According to ML-r2SCAN, a Sb$_3$Ta/a-HfO$_2$ stack (remark: a learned potential made the glass; this method failed a lab check) has an effective workfunction Φ$_{eff}$ of 4.60 eV.
At the ML-r2SCAN level, a CdW/a-Al$_2$O$_3$ stack (remark: a learned potential made the glass; this method failed a lab check) shows an effective workfunction Φ$_{eff}$ of 3.93 eV.
According to ML-r2SCAN, a TiSi$_3$/a-Al$_2$O$_3$ stack, with 7 interfacial O atoms per nm² (remark: a learned potential made the glass; this method failed a lab check) has an effective workfunction Φ$_{eff}$ of 4.40 eV.
At the ML-r2SCAN level, a largely disordered TiZr/a-HfO$_2$ stack (remark: a learned potential made the glass; this method failed a lab check) shows an effective workfunction Φ$_{eff}$ of 3.58 eV.